Surrogate-model predictions

With ML-r²SCAN+rVV10, we obtain for the Pnnm ruthenium diantimonide (010)/C2/c lanthanum niobate (110) interface a work of separation W<sub>sep</sub> of 0.5 J m⁻².
Calculations on Pnma TiB(001) on Fm-3m Pt(111) with ML-r²SCAN+rVV10 yield a work of separation W<sub>sep</sub> of 5.2 J m⁻².
With ML-r²SCAN+rVV10, we obtain for F-43m SiC(110) on Fm-3m LaN(100) a work of separation W<sub>sep</sub> of 1.5 J m⁻².
With ML-r²SCAN+rVV10, we obtain for the P6/mmm zirconium diboride (0001)/P-3m1 BaMg<sub>2</sub>Sb<sub>2</sub>(0001) interface (remark: this method failed a lab check: work of separation) a work of separation W<sub>sep</sub> of 1.9 J m⁻².
Calculations on the Im-3m vanadium(110)/Cmcm titanium disilicide (001) interface with ML-r²SCAN+rVV10 yield a work of separation W<sub>sep</sub> of 4.2 J m⁻².
With ML-r²SCAN+rVV10, we obtain for the P-62m Pt<sub>2</sub>Ge(11-21)/I4/mmm NbGa<sub>3</sub>(101) interface a work of separation W<sub>sep</sub> of 3.1 J m⁻².
With ML-r²SCAN+rVV10, we obtain for the P6<sub>3</sub>/mcm Hf<sub>5</sub>Si<sub>3</sub>(10-10)/Cmc2<sub>1</sub> HfGeTe<sub>4</sub>(010) interface (remark: this method failed a lab check: work of separation) a work of separation W<sub>sep</sub> of 1.7 J m⁻².
Calculations on the P6<sub>3</sub>/mmc magnesium(0001)/C2/m indium germanate (110) interface with ML-r²SCAN+rVV10 (remark: this method failed a lab check: work of separation) yield a work of separation W<sub>sep</sub> of 2.1 J m⁻².
Calculations on Immm Nb3B4(001) on P-4m2 HgCdTe2(100) [zincblende (110)] with ML-r²SCAN+rVV10 (remark: this method failed a lab check: work of separation) yield a work of separation W<sub>sep</sub> of 2.2 J m⁻².
With ML-r²SCAN+rVV10, we obtain for the I-42d magnesium germanium phosphide (001)/Fm-3m sodium bromide (100) interface a work of separation W<sub>sep</sub> of 0.4 J m⁻².
With ML-r²SCAN+rVV10, we obtain for Sr-terminated orthorhombic perovskite-type strontium stannate (010) with a silver(001) overlayer (remark: this method failed a lab check: a work of adhesion's change between two substrates) a work of separation W<sub>sep</sub> of 0.8 J m⁻².
With ML-r²SCAN+rVV10, we obtain for the I4<sub>1</sub>/amd SrCu<sub>2</sub>O<sub>2</sub>(100)/Cm ScAl<sub>3</sub>N<sub>4</sub>(010) [wurtzite (11-20)] interface a work of separation W<sub>sep</sub> of 2.3 J m⁻².